Estimates, from a fitted model

RT ML-estimated lattice thermal conductivity of gadolinium thallium silver oxide (GdTlAg2O3): 0.218 W/(m K)